These calculated values have been blurred a little, so none is exact

Within approximate HSE06 hybrid DFT, Si_Hf-Sr_Hf in ferroelectric orthorhombic hafnium dioxide (remark: some electrons of Si_Hf–Sr_Hf(-4) may be the host's own) is found to have a binding energy (Si_Hf²⁻ + Sr_Hf²⁻ ⇌ (Si_Hf-Sr_Hf)⁴⁻, isolated defects minus complex) of -0.33 eV.

Within approximate HSE06 hybrid DFT, F on O's site next to Ge on Ga's site in beta-Ga2O3 [C2/m] is found to have a binding energy (Fermi level in the middle of the gap, isolated defects minus complex) of -1.11 eV.

Al_Ga-Hf_In in InGaZnO₄ (IGZO) [P2/m] (ordered alloy) was studied in approximate HSE06 hybrid DFT, where its binding energy (neutral pair from neutral constituents, isolated defects minus complex) equals -0.04 eV.

Within approximate HSE06 hybrid DFT, Cl on O's site next to Y on Al's site in α-Al2O3 [R-3c] is found to have a binding energy (Cl_O⁺ + Y_Al⁺ ⇌ (Cl_O-Y_Al)²⁺, isolated defects minus complex) of -0.23 eV.

Within approximate HSE06 hybrid DFT, Ca migration by the interstitial mechanism in AlN [P63mc] (wurtzite, charge +2) is found to have a 2D migration barrier in the (0 0 1) plane of 1.19 eV.

B_Ga-Cd_Ga in α-gallium(III) nitride was studied in approximate HSE06 hybrid DFT, where its binding energy (Fermi level at the conduction band minimum, isolated defects minus complex) equals 0.26 eV.

Hᵢ-Oᵢ in monoclinic zirconium oxide was studied in approximate HSE06 hybrid DFT, where its binding energy (Hᵢ⁻ + Oᵢ²⁻ ⇌ (Hᵢ-Oᵢ)³⁻, isolated defects minus complex) equals 0.17 eV.

Within approximate HSE06 hybrid DFT, S on N's site next to Si on B's site in BN [F-43m] is found to have a binding energy (S_N⁺ + Si_B⁺ ⇌ (S_N-Si_B)²⁺, isolated defects minus complex) of -1.97 eV.

Te_Si-Clᵢ in c-silicon was studied in approximate HSE06 hybrid DFT, where its binding energy (neutral pair from neutral constituents, isolated defects minus complex) equals 1.27 eV.

C on Si's site next to Mg on Si's site in α-quartz SiO2 [P3221] was studied in approximate HSE06 hybrid DFT (remark: C_Si–Mg_Si can rearrange into a lower defect), where its (0/−) thermodynamic transition level below the conduction band edge equals 5.29 eV.

Within approximate HSE06 hybrid DFT, Al on Hf's site next to N on O's site in HfZrO4 [Pc] (an ordered alloy) (remark: the host may rearrange around Al_Hf–N_O(+6); Al_Hf–N_O(+6) may not be converged; the host may rearrange around Al_Hf(+1); the host may rearrange around N_O(+5); N_O(+5) may not be converged) is found to have a binding energy (Al_Hf⁺ + N_O⁵⁺ ⇌ (Al_Hf-N_O)⁶⁺, isolated defects minus complex) of 3.84 eV.

Within approximate HSE06 hybrid DFT, Ti on Si's site next to a vacancy of C in 4H-SiC [P63mc] is found to have a binding energy (Ti_Si⁰ + Vac_C²⁻ ⇌ (Ti_Si-Vac_C)²⁻, isolated defects minus complex) of 3.27 eV.